Neural-network predictions (not first-principles results)

With ML-DFT (r2SCAN), we obtain for the (100) surface of Rh2SO6 [Pnma] a surface energy of 1.00 J m-2.
With ML-r2SCAN+rVV10, we obtain for the (111) surface of YTe [Fm-3m] a surface energy of 0.90 J m-2.
Calculations on the (10-1) surface of Ba2Be6ZnCu58Ge11 [C2] with ML-DFT-PBEsol yield a surface energy of 1.32 J m-2.
With ML-r2SCAN+rVV10, we obtain for the (010) surface of CeSCl [Pmmn] a surface energy of 0.39 J m-2.
Calculations on the (110) surface of PtNiBe4 [F-43m] with ML-DFT (r2SCAN) yield a surface energy of 2.36 J m-2.
With ML-DFT (r2SCAN), we obtain for the (010) surface of GaF3 [Pnma] a surface energy of 0.73 J m-2.
Calculations on the (001) surface of WBi3 [Cm] with ML-DFT (r2SCAN) yield a surface energy of 0.16 J m-2.
Calculations on the (20-21) surface of SnTe [P63/mmc] with ML-r2SCAN+rVV10 yield a surface energy of 0.36 J m-2.